Surrogate-model predictions.

[ML-r²SCAN and r²SCAN+rVV10] Cu8HfSi3S12 (P1): high-frequency dielectric constant ε∞ = 7.5
[ML-r²SCAN+rVV10] melt-quenched amorphous Ge2SbTe7 (remark: a learned potential made the glass): Young's modulus = 21 GPa
[ML-r²SCAN+rVV10 with HSE06 band edges] film of P2_1/c As2Se3 (010) on P-4m2 AlGaAs2 (001) [zincblende (100)]: barrier height for holes going from As2Se3 to AlGaAs2 = -0.9 eV
[ML-r²SCAN+rVV10] Ge13H15NMg3 (P-1): heat of formation = 0.0 eV atom⁻¹